Estimated by a model fitted to DFT

## baddeleyite-type HfO2, As_O-Al_Hf
ML-predicted DFT-HSE06 results
E_b (neutral pair from neutral constituents, positive = bound): 3.32 eV

## 4H-SiC, Cl_Si-Ag_Si
ML-estimated DFT-HSE06 results
remark: shallow levels aren't counted
(1+/0) donor level above the valence band: 1.2 eV